Learned estimates of DFT results for materials that may not exist (not first-principles results):

Crystal	Method	Result
R-3m Bi2Te2S(0001) on R-3c Ga2O3(0001)	ML-r²SCAN+rVV10 with HSE06 band edges	ΔE_v (Bi2Te2S relative to Ga2O3) 1.7 eV
monoclinic Pb2O3(100) covered by SnSe(100) (Pnma)	ML-r²SCAN+rVV10 with HSE06 band edges	ΔE_v (SnSe relative to Pb2O3) 1.5 eV